Surrogate-model predictions

{"formula": "m-HfO2", "case": "silver atom occupying a hafnium site paired with oxygen in place of one hafnium atom", "xc": "surrogate HSE06", "remark": "shallow levels aren't counted", "-3/-4 level, VBM-referenced [eV]": 3.8}
{"formula": "α-Al2O3", "case": "Mg on the Al site paired with a Nb_Al substitution", "xc": "surrogate HSE06", "remark": "shallow levels aren't counted", "ε(-1/-2) − E_V [eV]": 7.51}